Pt6Cu5Al (Immm, orthorhombic) by ML-r2SCAN => interband ε2 at 1 eV 26
Cd6Te4Se5 (P321, trigonal) by ML-r²SCAN and r²SCAN+rVV10 => sub-gap reflectivity R 0.25
Mg4HfAg5 (P4/mmm, tetragonal) by ML-r2SCAN => volume per atom 18 Å3/atom
SrBi3FeS6 (Pmc21, orthorhombic), calculated at 300 K by ML-r2SCAN => upper cut-off frequency enclosing 90% of the integrated spectral thermal conductivity κ(ω) 104 cm⁻¹
Mg2Ti4Cu (Cmmm, orthorhombic) by ML-r2SCAN => interband ε2 at 0.5 eV 67
Li2IrAl2 (R-3m, rhombohedral) by ML-r2SCAN => interband ε2 at 1.5 eV 12
MoFeNiRu (I-4m2) by ML-r2SCAN => Fermi-level spin polarization -20 %
BaPd3Si5 (Amm2, orthorhombic) by ML-r2SCAN => average speed of sound 3.0 km s⁻¹